Estimates, from a fitted model

# ML-estimated formation enthalpy [eV/atom]
Ce0.81Sm0.19O1.8 | -3.81
CoTe₆S₁₃ | -0.06
Rb₂NaMnInCl₈ | -1.84
DyIr2Sb | -0.69
Cl₆K₂Si | -1.83
EuFeCu₂S₄ | -0.98
FeTe₆O₁₃ | -1.17
Nb₂O | -1.45
Ge₄Na₁₂S₁₃ (#217) | -1.11
Ag3P22 | -0.05
VBi₃ | -0.01
SrRuI₆ | -0.75
Tb₂PrSmCr₂O₉ | -3.38
AlV3O9 | -2.52
YCl₄ | -2.21
N2Br3 | 0.24